Neural-network predictions for known or invented materials (not calculations):

ML-r2SCAN gives AlGaN₂(000-1) with a BeCu overlayer an areal energy density of the interface of 0.1 J m⁻².
ML-r2SCAN predicts that Ga₂AsP(001) with a Ti₂AlC overlayer has an areal energy density of the interface of -0.2 J m⁻².
ML-r2SCAN gives TiIr3 on N-terminated diamond(110) an areal energy density of the interface of 5.1 J m⁻².
ML-r2SCAN gives BeTe(110) with an YH₂ overlayer an areal energy density of the interface of -0.3 J m⁻².
ML-r2SCAN gives TiS on AlGaN2(0001) an areal energy density of the interface of -0.1 J m⁻².
ML-r2SCAN gives YNi on CdZnTe2(110) an areal energy density of the interface of -0.7 J m⁻².
ML-r2SCAN gives Mo3Ge on GaN(10-10) an areal energy density of the interface of 2.0 J m⁻².
ML-r2SCAN gives O-terminated diamond(100) with a Sc₅Pb₃ overlayer an areal energy density of the interface of -5.8 J m⁻².
ML-r2SCAN predicts that β-Ga₂O₃(100) with an Er overlayer has an areal energy density of the interface of -6.9 J m⁻².
ML-r2SCAN gives ZnTe(110) with a TiCr₂ overlayer an areal energy density of the interface of 0.8 J m⁻².
ML-r2SCAN predicts that Si(110) with a Sc₃RuC₄ overlayer, with Be segregated at the interface has an areal energy density of the interface of 0.3 J m⁻².
ML-r2SCAN predicts that diamond(100) with a CaAl₂ overlayer has an areal energy density of the interface of 3.8 J m⁻².
ML-r2SCAN predicts that Mo2B on ZnTe(110) has an areal energy density of the interface of 1.8 J m⁻².
ML-r2SCAN gives BeTe(110) with a ScNiGa₂ overlayer an areal energy density of the interface of 0.4 J m⁻².
ML-r2SCAN gives YH2 on AlAs(110) an areal energy density of the interface of 0.1 J m⁻².
ML-r2SCAN gives Ge(110) with a TaSi₂ overlayer an areal energy density of the interface of 1.5 J m⁻².
ML-r2SCAN gives GaN(0001) with a ZrRu overlayer an areal energy density of the interface of 1.5 J m⁻².
ML-r2SCAN predicts that CdTe(110) with a Tm overlayer has an areal energy density of the interface of -1.9 J m⁻².
ML-r2SCAN predicts that GaP(100) with a Zr₂Pd overlayer has an areal energy density of the interface of -0.7 J m⁻².
ML-r2SCAN predicts that GaN(000-1) with a Ti₃Ir overlayer has an areal energy density of the interface of -0.9 J m⁻².
ML-r2SCAN gives In₂AsP(110) with a Ta₅Si₃ overlayer an areal energy density of the interface of 1.3 J m⁻².
ML-r2SCAN predicts that Ge(111) with a NbN overlayer has an areal energy density of the interface of 0.7 J m⁻².
ML-r2SCAN gives PdSn on 6H-SiC(000-1) an areal energy density of the interface of 1.7 J m⁻².
ML-r2SCAN gives O-terminated diamond(100) with a LaRh₃ overlayer an areal energy density of the interface of -3.1 J m⁻².